Estimates for ideal, clean interfaces

Task: estimate the ML-r2SCAN+rVV10 result for Co(0001)/Fe2P-type Pd2Si(0001) (remark: this method has passed no lab check, and failed one on pairs that react).
Answer: work of separation 3.33 J/m²

Q: What does ML-r2SCAN+rVV10 give for NiSb(10-10) on a Hf3AlN(001) substrate?
A: The work of separation is 2.07 J/m².

Q: What does ML-r2SCAN+rVV10 give for Fm-3m ScSb(100) on Fm-3m Ag(110)?
A: The work of separation is 1.39 J/m².

Task: estimate the ML-r2SCAN+rVV10 result for Mg(0001) on a PdGa(110) substrate.
Answer: work of separation 2.36 J/m²

Task: estimate the ML-r2SCAN+rVV10 result for YbPd(110) on a CuAl(001) substrate.
Answer: work of separation 2.44 J/m²

Task: estimate the ML-r2SCAN+rVV10 result for VIr3(111) on a Sr2Si(100) substrate (remark: this method failed a lab check: work of separation).
Answer: work of separation 1.68 J/m²

Q: What does ML-r2SCAN+rVV10 give for ZnO(0001)A on a SiC(111)B (F-43m) substrate?
A: The work of separation is 5.83 J/m².

Q: What does ML-r2SCAN+rVV10 give for Fm-3m Au(111) on Pm-3m Po(100)?
A: The work of separation is 1.13 J/m².

Q: What does ML-r2SCAN+rVV10 give for VH2(111) on a Ta5Ge3(110) substrate?
A: The work of separation is 3.41 J/m².

Q: What does ML-r2SCAN+rVV10 give for KPrS2(10-14) on a MgF2(100) substrate?
A: The work of separation is 0.42 J/m².

Q: What does ML-r2SCAN+rVV10 give for Ag2BaS2(0001) on a Bi2Te3(0001) substrate?
A: The work of separation is 0.54 J/m².

Task: estimate the ML-r2SCAN+rVV10 result for Pnma PtGe(101) on P21/c La2Si2O7(001) (remark: this method failed a lab check: work of separation).
Answer: work of separation 1.09 J/m²

Q: What does ML-r2SCAN+rVV10 give for In(001) on a Mo5Si3(100) substrate?
A: The work of separation is 2.73 J/m².

Q: What does ML-r2SCAN+rVV10 give for fcc Co(111) on a NiS(11-20) substrate?
A: The work of separation is 2.87 J/m².

Q: What does ML-r2SCAN+rVV10 give for MoSi2(001) on an YSb(100) substrate?
A: The work of separation is 1.53 J/m².

Q: What does ML-r2SCAN+rVV10 give for Ti5Te4(110) on a Rh(100) substrate?
A: The work of separation is 2.74 J/m².

Q: What does ML-r2SCAN+rVV10 give for Re(0001)/wolframite-type InTaO4(010) (remark: this method failed a lab check: a work of adhesion's change between two substrates)?
A: The work of separation is 1.89 J/m².

Q: What does ML-r2SCAN+rVV10 give for Ta2N(0001) on an IrO2(101) substrate?
A: The work of separation is 6.13 J/m².

Q: What does ML-r2SCAN+rVV10 give for PdGa(100) on a Ta2Ni(101) substrate?
A: The work of separation is 3.83 J/m².

Task: estimate the ML-r2SCAN+rVV10 result for Cr3C(010) on a LuPd(100) substrate.
Answer: work of separation 3.98 J/m²

Task: estimate the ML-r2SCAN+rVV10 result for P42/mnm CrO2(101) on P312 SrGeTeO6(11-20) (remark: this method failed a lab check: work of separation).
Answer: work of separation 2.13 J/m²

Q: What does ML-r2SCAN+rVV10 give for P4/nmm BaHI(001) on P42/mnm SnO2(110)?
A: The work of separation is 0.41 J/m².

Task: estimate the ML-r2SCAN+rVV10 result for ScSb(100) on a Ni2B(110) substrate.
Answer: work of separation 2.62 J/m²

Task: estimate the ML-r2SCAN+rVV10 result for TiAlN2(110) [rock salt (100)] on an Y2C3(100) substrate.
Answer: work of separation 1.57 J/m²